Estimated by a model fitted to DFT

{"formula": "α-aluminum oxide", "case": "(Zr_Al + Y_Al) complex", "xc": "surrogate hybrid DFT (HSE06)", "binding energy of the complex (positive means attraction) for E_F at the VBM [eV]": -0.09}
{"formula": "α-quartz silica", "sg": "P3₂21, trigonal", "case": "(Hᵢ + Crᵢ) complex", "xc": "ML-estimated hybrid DFT (HSE06)", "remark": "shallow levels aren't counted", "donor level (0/+) above E_v [eV]": 4.64}
{"formula": "monoclinic hafnia", "sg": "P2₁/c, monoclinic", "case": "(Sn_Hf + Be_Hf) complex", "xc": "ML-hybrid DFT (HSE06)", "remark": "shallow levels aren't counted", "transition level (2−/0) above E_v [eV]": 1.46}
{"formula": "zinc-blende GaP", "sg": "F-43m", "case": "Al on Ga's site next to Ba on Ga's site", "xc": "surrogate hybrid DFT (HSE06)", "binding energy of the complex (positive means attraction) for Al_Ga⁰ + Ba_Ga⁻ ⇌ (Al_Ga-Ba_Ga)⁻ [eV]": 0.12}
{"formula": "silicon", "case": "fluorine–vacancy pair moving on the silicon sublattice, -1 charge state", "xc": "estimated hybrid DFT (HSE06)", "migration barrier [eV]": 2}
{"formula": "cubic scandia", "sg": "Ia3̄, cubic", "case": "(Cuᵢ + Al_Sc) complex", "xc": "ML-hybrid DFT (HSE06)", "remark": "shallow levels aren't counted", "triple donor level (2+/3+) above E_v [eV]": 0.4}
{"formula": "gallium antimonide", "case": "(As_Sb + Al_Ga) complex", "xc": "ML-predicted hybrid DFT (HSE06)", "binding energy of the complex (positive means attraction) for Al_Ga⁰ + As_Sb⁰ ⇌ (Al_Ga-As_Sb)⁰ [eV]": 0.07}
{"formula": "quartz-type germania", "case": "(La_Ge + F_O) complex", "xc": "ML-hybrid DFT (HSE06)", "binding energy of the complex (positive means attraction) for F_O⁻ + La_Ge⁻ ⇌ (F_O-La_Ge)²⁻ [eV]": 0.45}
{"formula": "wurtzite ZnO", "sg": "P63mc", "case": "B on Zn's site next to P on O's site", "xc": "ML-hybrid DFT (HSE06)", "remark": "shallow levels aren't counted", "double donor level (+/2+) above E_v [eV]": 0.63}
{"formula": "β-silicon nitride", "case": "(Mnᵢ + P_Si) complex", "xc": "ML-hybrid DFT (HSE06)", "remark": "shallow levels aren't counted", "acceptor level (−/0) above E_v [eV]": 3.64}
{"formula": "gallium arsenide", "case": "(V_As + Ba_Ga) complex", "xc": "surrogate hybrid DFT (HSE06)", "remark": "shallow levels aren't counted", "transition level (2−/0) above E_v [eV]": 1.12}
{"formula": "wurtzite beryllium oxide", "case": "bismuth interstitial migration, +1 charge state", "xc": "ML-estimated DFT (r2SCAN)", "migration barrier [eV]": 1.29}